{"compound": "monolayer SnSe₂/Ag(110)", "method": "ML-r2SCAN+rVV10 with HSE06 band edges", "remark": "this method failed a lab check", "electron barrier [eV]": 0.02}
{"compound": "monolayer SnO on NiSi2(111)", "method": "ML-r2SCAN+rVV10 with HSE06 band edges", "remark": "this method failed a lab check", "electron barrier [eV]": 1.65}
{"compound": "monolayer GeS/Al(100)", "method": "ML-r2SCAN+rVV10 with HSE06 band edges", "remark": "this method failed a lab check", "electron barrier [eV]": 0.91}
{"compound": "monolayer MoSSe (S side down)/Cu₃Au(111)", "method": "ML-r2SCAN+rVV10 with HSE06 band edges", "remark": "this method failed a lab check", "electron barrier [eV]": 0.39}
{"compound": "monolayer BiOCl on RuO2(110)", "method": "ML-r2SCAN+rVV10 with HSE06 band edges", "remark": "this method failed a lab check", "electron barrier [eV]": 0.52}
{"compound": "monolayer ZrS₂/Sn(100)", "method": "ML-r2SCAN+rVV10 with HSE06 band edges", "remark": "this method failed a lab check", "electron barrier [eV]": 0.32}
{"compound": "monolayer TiS₃/Nb₂CS₂", "method": "ML-r2SCAN+rVV10 with HSE06 band edges", "remark": "this method failed a lab check", "electron barrier [eV]": 0.84}
{"compound": "monolayer ZrNCl/ZrSiSe", "method": "ML-r2SCAN+rVV10 with HSE06 band edges", "remark": "this method failed a lab check", "electron barrier [eV]": 0.37}
{"compound": "monolayer SnO/MoSi₂(110)", "method": "ML-r2SCAN+rVV10 with HSE06 band edges", "remark": "this method failed a lab check", "electron barrier [eV]": 1.62}
{"compound": "monolayer ZrS3 on Td-MoTe2", "method": "ML-r2SCAN+rVV10 with HSE06 band edges", "remark": "this method failed a lab check", "electron barrier [eV]": 0.25}
{"compound": "monolayer SnS₂/NbSe₂", "method": "ML-r2SCAN+rVV10 with HSE06 band edges", "remark": "this method failed a lab check", "electron barrier [eV]": 0.76}
{"compound": "monolayer α-In₂Se₃ (octahedral In down)/Fe(110)", "method": "ML-r2SCAN+rVV10 with HSE06 band edges", "remark": "this method failed a lab check", "electron barrier [eV]": 0.01}